Estimates, from a fitted model

Columns: ML-estimated electron affinity EA [eV]; ML-estimated highest phonon frequency [cm⁻¹]; ML-estimated band-gap energy [eV]; ML-estimated Debye temperature [K]; ML-estimated bulk modulus B [GPa]
Ag1 Cs1 [Pm-3m], 1.73 99.6 2.34 96 9.0
CaSe₀.₀₅Te₀.₉₅, 2.94 183 3.68 250 41.4
Te4EuCu2Ge, 4.36 220 1.02 180 39.5
H3 Yb1, 2.76 1538 1.81 350 56
Br3 F5 N2 O1 Sn1, 4.67 1369 2.51 140 10.3
InH₅CI₃N₂, 3.64 2963 2.10 140 10.6
Cs1 Li2 Sb1, 1.69 354 1.40 190 16.5
H6 N1 O1 P3 Sn1, 3.00 2354 2.72 260 13.3